Surrogate-model predictions for possibly hypothetical materials (not simulated directly).

a Cd0.5Mg0.5S0.625Te0.375/In0.25Al0.375Ga0.375Sb heterostructure, pseudomorphic on GaSb(001) was studied in ML-HSE06 with spin–orbit coupling (remark: this method failed a lab check), where its valence band discontinuity ΔEv (positive if higher in Cd0.5Mg0.5S0.625Te0.375) equals -1.39 eV.
a-Nb0.65Ge0.29B0.06O2.295 was studied in ML-r2SCAN+rVV10 (remark: a learned potential made the glass), where its E-modulus equals 58 GPa.
Within ML-HSE06 hybrid DFT, Li6AcMgCoH14 (P2/c, no. 13) is found to have a predicted bandgap energy of 3.92 eV.
Within ML-r2SCAN+rVV10, Va(Te)× in Sr4Sb2Te (Fd-3m, no. 227) (in the tellurium-rich limit) is found to have a formation energy of 4.44 eV.
Al(111) with a NdTe(100) overlayer was studied in ML-r2SCAN+rVV10 (remark: this method failed a lab check), where its W_sep equals 1.12 J m⁻².
MnV4Cu2Ni2S11(1 0 0) (Pmmm, no. 47) was studied in ML-r2SCAN+rVV10, where its surface energy σ equals 0.88 J m⁻².
Within ML-r2SCAN+rVV10, amorphous B49Si31Ca20 oxynitride with 43% N (remark: a learned potential made the glass) is found to have an energy of formation from the elements of -2.06 eV per atom.
Within ML-r2SCAN meta-GGA, Va(Ni)× in Y-Mg-Ni compound YMg2Ni9 (R-3m, no. 166) (in the nickel-rich limit) is found to have a formation energy of 1.17 eV.